Machine-learning estimates, not calculations

## Rh₂P(110) with a Li(110) overlayer
ML-estimated r2SCAN+rVV10 results
ideal work of separation (W_sep): 2.61 J m-2